LiPuO2(AsO4)·4H2O in P4/n by ML-r2SCAN and r2SCAN+rVV10 => static dielectric constant 6.27